ScLu₂LaTe₆ (Cmc2₁); ML-HSE06 with spin-orbit coupling where it matters, averaged at 300 K, over all directions; direction-averaged hole mass from HSE06 0.4 m0
amorphous Co₀.₆₆Mo₀.₀₆B₀.₂₈; ML-DFT (r2SCAN) (remark: a learned potential made the glass); mass density ρm 8.3 g/cm³
GaN channel with an amorphous In₀.₇Ti₀.₃ON₀.₄₃ dielectric; ML-r2SCAN with hybrid band edges (remark: a learned potential made the glass; this method failed a lab check); conduction band offset (CBO, In₀.₇Ti₀.₃O₁N₀.₄₃ minus GaN) -0.9 eV
Pt₅La₂P (P3̄m1); ML-DFT (r2SCAN); shear modulus of elasticity 44 GPa
Co₁₂Ce₂P₇(101̄0) slab (P6̄); ML-RPBE; H adsorption energy (RPBE) -0.7 eV
Ru₂Si₃ (Pbcn), silicon-site zirconium (ZrSi); ML-r2SCAN with HSE06 band edges (remark: further charges may be stable); (0/1-) level relative to the valence band maximum 1.1 eV
TaN-terminated TaN (101̄1) (tungsten carbide type)/CoAl (110) interface; ML-r2SCAN+rVV10 (remark: this method failed a lab check); work of separation W_sep 3.3 J/m^2
amorphous Al₂O₃/PtCu interface; ML-DFT (r2SCAN) (remark: a learned potential made the glass); work of separation with slabs frozen at the interface geometry 1.4 J/m^2